Surrogate-model predictions

{"compound": "La(111) on MoC(10−10) (tungsten carbide structure)", "method": "estimated r2SCAN+rVV10", "remark": "this method has passed no lab check, and failed one on pairs that react", "W_sep [J m-2]": 3.7}
{"compound": "Pnma FeB(110) on Pm-3m Mg3NF3(100)", "method": "estimated r2SCAN+rVV10", "remark": "this method failed a lab check: work of separation", "W_sep [J m-2]": 1.3}
{"compound": "Cd(0001)/CuInTe2(110)", "method": "estimated r2SCAN+rVV10", "remark": "this method failed a lab check: work of separation", "W_sep [J m-2]": 0.6}
{"compound": "P3121 IrGe4(0001) on F-43m ZnTe(110)", "method": "estimated r2SCAN+rVV10", "remark": "this method failed a lab check: work of separation", "W_sep [J m-2]": 0.8}
{"compound": "LaZn5(11-21)/CsPbF3(100)", "method": "estimated r2SCAN+rVV10", "remark": "this method failed a lab check: work of separation", "W_sep [J m-2]": 0.9}
{"compound": "Zn2SnO4(010) [spinel (110)]/GaSb(110)", "method": "estimated r2SCAN+rVV10", "W_sep [J m-2]": 1.3}
{"compound": "YCuO2(11-20)/BaZnF4(010)", "method": "estimated r2SCAN+rVV10", "W_sep [J m-2]": 0.8}
{"compound": "NiCl2(0001)/Ba2BiSbO6(11-20)", "method": "estimated r2SCAN+rVV10", "W_sep [J m-2]": 0.3}
{"compound": "Fm-3m Co2MnAl(100) on P42/mnm MgF2(110)", "method": "estimated r2SCAN+rVV10", "remark": "this method failed a lab check: work of separation", "W_sep [J m-2]": 0.9}
{"compound": "HfW2(111)/Pa(110)", "method": "estimated r2SCAN+rVV10", "W_sep [J m-2]": 5.3}
{"compound": "NaF(100)/LaCuO2(11-20)", "method": "estimated r2SCAN+rVV10", "W_sep [J m-2]": 0.5}
{"compound": "BaNbO3(100)/β-Co(110)", "method": "estimated r2SCAN+rVV10", "W_sep [J m-2]": 2.7}